Estimated by a model fitted to DFT

surrogate HSE06 run on w-AlN, nearest-neighbor pair of a Na atom occupying an Al site and an Al atom occupying a N site finished: binding energy (positive if they attract) (Al_N(+4) + Na_Al(0) → Al_N–Na_Al(+4)) = 5.92 eV
ML-HSE06 run on α-Al2O3, C on O's site next to P on Al's site finished: fixed-charge binding energy for C_O(+3) + P_Al(+2) → C_O–P_Al(+5) = -1.12 eV
estimated HSE06 run on monoclinic HfO2 (P21/c), one C atom in an interstitial position immediately neighbouring an extra Li atom between lattice sites (remark: shallow levels aren't counted) finished: -2/-3 thermodynamic level (from VBM) = 5.45 eV
ML-predicted r2SCAN run on SnO2, interstitial N carrying total charge -1, rutile finished: long-range migration barrier = 1.62 eV
surrogate HSE06 run on HfSiO4 (I41/amd), B_Si-Na_Si complex finished: charge-conserving binding energy for B_Si(-1) + Na_Si(-3) → B_Si–Na_Si(-4) = -0.67 eV
ML-estimated HSE06 run on molybdenite (MoS2) (P63/mmc), Ta_Mo-Ta_Mo pair (remark: shallow levels aren't counted) finished: -1/-2 level relative to the VBM = 0.36 eV
ML-estimated HSE06 run on alpha-CaF2, nearest-neighbor pair of a C interstitial and Li at a Ca site (remark: shallow levels aren't counted) finished: ε(+1/0) measured down from the conduction band edge = 4.78 eV
surrogate HSE06 run on wurtzite GaN, first-neighbour pair formed by Cu occupying one Ga site and Cd at a site normally held by Ga finished: binding energy (positive if they attract) (Fermi level at the valence band's top) = 0.4 eV
estimated HSE06 run on HfZrO4 (Pc), Ag on Zr's site next to P on O's site, an ordered alloy finished: binding energy (positive if they attract) (Ag_Zr(-3) + P_O(-1) → Ag_Zr–P_O(-4)) = 0.03 eV
ML-HSE06 run on rhombohedral LaAlO3 (R-3c), Cu_Al-Re_Al complex finished: complex binding energy, Cu_Al(0) + Re_Al(+4) → Cu_Al–Re_Al(+4) = 0.16 eV
ML-HSE06 run on beta-Ga2O3 (C2/m), B-on-Ga substitution in the first coordination shell of Mg substituting for Ga finished: neutral complex dissociation energy = 0.54 eV
estimated HSE06 run on 4H-SiC, Re on Si's site next to interstitial O (remark: shallow levels aren't counted) finished: energy of the 0/-1 transition below the conduction band bottom = 0.86 eV